# Surrogate-model predictions for possibly hypothetical materials (not calculations)

formula & symmetry & case & method & remark & result \\
\hline
Ga2 N3 O6 Ti12 & C2/m & - & ML-r2SCAN & - & rigidity modulus 119 GPa \\
RbHgLuF6 & P312 & - & ML-r2SCAN & - & m$_{h}$ 17.2 m_e \\
cubic LiCl(100)/Rb$_{2}$SeCl$_{6}$(100) [Fm-3m] & - & - & ML-r²SCAN+rVV10 & this method failed a lab check & separation work 0.17 J/m2 \\
fcc Cu & - & isolated Sc impurity & ML-r2SCAN & - & E$_{sol}$ relative to the pure solute element 0.03 eV \\
Ag2 Cs2 Te4 Zr1 & C222 & - & ML-r²SCAN+rVV10 & - & rigidity modulus 12.3 GPa \\
a-B$_{0.26}$C$_{0.74}$ (mass density 2.230 g cm⁻³) & - & - & ML-r²SCAN+rVV10 & a learned potential made the glass & elastic modulus 272 GPa \\
(001)-oriented Co9 Ni2 P1 surface & Pmmn & - & ML-r2SCAN & - & specific surface energy 2.04 J/m2 \\
rhombohedral Sr$_{3}$P$_{2}$O$_{8}$(0001)/hexagonal MoSe$_{2}$(0001) & - & - & ML-r²SCAN+rVV10 & this method failed a lab check & separation work 0.33 J/m2 \\
Ti$_{2}$Ga$_{3}$ on a Si(110) substrate, with Bi segregation & - & - & ML-r²SCAN with HSE06 band edges & this method failed a lab check & electron injection barrier 0.29 eV \\
cubic YB$_{6}$(110)/tetragonal Ag$_{2}$BaGeS$_{4}$(001) contact, fit 2 & - & - & ML-r²SCAN+rVV10 with HSE06 band edges & this method failed a lab check & electron injection barrier 0.66 eV \\
Ag1 S3 Te1 V2 & Pm & - & ML-r²SCAN+rVV10 & - & bare plasma frequency ω$_{pl}$ 1.43 eV \\
In$_{0.4375}$Ga$_{0.5625}$As/CdS$_{0.375}$Se$_{0.625}$ interface, pseudomorphic on InAs(001) & - & - & ML-HSE06 + SOC & this method failed a lab check & conduction band offset (CdS$_{0.375}$Se$_{0.625}$ relative to In$_{0.4375}$Ga$_{0.5625}$As) 0.22 eV \\
a-Ge$_{0.14}$As$_{0.15}$P$_{0.08}$Se$_{0.63}$ & - & - & ML-r²SCAN with HSE06's shift & a learned potential made the glass; this method failed a lab check & predicted Tauc gap 1.67 eV \\
BaAc2Ge3O6 & Pm-3m & - & ML-r2SCAN & without LO-TO splitting & highest optical phonon frequency at Γ 618 cm^-1 \\
Ba1 C2 La6 N5 Se3 & C2/m & - & ML-r2SCAN & - & bulk modulus B 65 GPa \\
(110)-oriented Ca4 P4 Si1 surface & P-43n & - & ML-r²SCAN+rVV10 & - & valence band maximum below the vacuum level 3.36 eV \\
Ba$_{0.5}$Sr$_{0.5}$Zr$_{0.25}$Sn$_{0.75}$O$_{3}$/AgNb$_{0.25}$Sb$_{0.75}$O$_{3}$ interface, pseudomorphic on PrScO$_{3}$(001) & - & - & an ML model of a dielectric-dependent hybrid + SOC & this method failed a lab check & valence band offset (Ba$_{0.5}$Sr$_{0.5}$Zr$_{0.25}$Sn$_{0.75}$O$_{3}$ relative to AgNb$_{0.25}$Sb$_{0.75}$O$_{3}$) -1.09 eV \\
a-AlZrHfLaO$_{x}$N$_{y}$ (Al:Zr:Hf:La = 33:31:24:12, O:N = 93:7) & - & - & ML-r²SCAN+rVV10 & a learned potential made the glass & elastic modulus 133 GPa \\
(111)-oriented Ba2 Hf1 Mo1 O6 surface & I4/mmm & from the bulk band edges & ML-r²SCAN+U+rVV10 & - & valence band maximum below the vacuum level 3.59 eV \\
(10-14)-oriented Ir2 La1 Si1 surface & R-3m & - & ML-r2SCAN & - & work function φ 3.73 eV \\
La1 P1 S4 V1 & P2$_{1}$/m & - & ML-r²SCAN+rVV10 & - & effective mass of electrons 1.59 m_e \\
Ba3Ca9Ag12Pt5 & I-4m2 & - & ML-r2SCAN & - & predicted band gap E$_{g}$ 0.00 eV \\
In in Cu at 600 K & - & - & ML-r2SCAN & - & free energy change per solute atom on segregation from the bulk to grain boundaries -0.55 eV \\
single-layer PdSe$_{2}$ contacted by RhTe$_{2}$ & - & - & ML-r²SCAN+rVV10 with HSE06 band edges & this method failed a lab check & electron injection barrier 1.22 eV \\
O3 Ra1 Sn1 & Pm-3m & - & ML-r2SCAN & - & direction-averaged coefficient of linear thermal expansion (CLTE) at 300 K 9.4 ×10⁻⁶ K⁻¹ \\
B4 Co1 Th1 & Pbam & - & ML-r²SCAN, quasi-harmonic to first order & - & direction-averaged linear expansion coefficient α$_{L}$(300 K) computed with the r2SCAN functional 6.9 ×10⁻⁶ K⁻¹ \\
NbSi2 on AlN(0001) & - & - & ML-r²SCAN with HSE06 band edges & this method failed a lab check & electron injection barrier 2.72 eV \\
single-layer WS$_{2}$ contacted by Cd(0001) & - & - & ML-r²SCAN+rVV10 & - & unrelaxed W$_{sep}$ 0.44 J/m2 \\
CaBr$_{2}$ in bilayer form & - & - & ML-r²SCAN+rVV10 & this method failed a lab check & interfacial work of separation 0.173 J/m2 \\
Eu on an InGaAs$_{2}$(110) substrate & - & - & ML-r2SCAN & - & specific interfacial energy -3.27 J/m2 \\
P4 Te3 & R-3m & - & ML-r²SCAN+rVV10 & - & direction-averaged coefficient of linear thermal expansion (CLTE) at 300 K 16.5 ×10⁻⁶ K⁻¹ \\
SrZrNi10 & Pmmm & (111) surface & ML-RPBE & - & E$_{ad}$ of O using RPBE -1.05 eV \\